Estimates, from a fitted model

For each compound: ML-estimated Debye temperature Θ_D [K]; ML-estimated coefficient of thermal conductivity [W/(m K)]
BaIn₆Mo₆ (P6/mmm, No. 191), 290, 3.98
NdIr, 180, 22.9
Ga₂LiLu₃Ni₇, 290, 20.5
HfZrC (Im3̄m, No. 229), 330, 23.9
Mn2.64Pt0.36Mg, 360, 9.7
Yb₂Se₂O, 220, 1.59
Nb2W5Si, 360, 17.6
Pb₀.₇Sn₀.₃Te, 180, 1.78